Estimates from a network trained on simulations for known or invented materials (not first-principles results)

Crystal & Theory & Band offset VBM(KBiS$_{2}$) − VBM(HfO$_{2}$) [eV] \\
\hline
rhombohedral KBiS$_{2}$(11$\bar{2}$0) grown on cubic HfO$_{2}$(110) & ML-r²SCAN+rVV10 with HSE06 band edges & 1.47 \\